Surrogate-model predictions

At the ML-estimated r2SCAN+rVV10 level, P21/c Pd7Se2(100) on P42/mnm RuO2(101) shows a W$_{sep}$ of 1.59 J/m2.